Task: estimate the ML-r2SCAN meta-GGA result for La2Os2O7 in Fd-3m (remark: without LO-TO splitting).
Answer: top optical phonon 669 cm⁻¹

Q: What does ML-r²SCAN+rVV10 give for Mg2OTe in I-42d (remark: without LO-TO splitting)?
A: The top optical phonon is 501 cm⁻¹.